Within ML-r2SCAN, monoclinic GaV2Co3 (C2/m, #12) is found to have an interband ε2 (1.25 eV) of 28.5.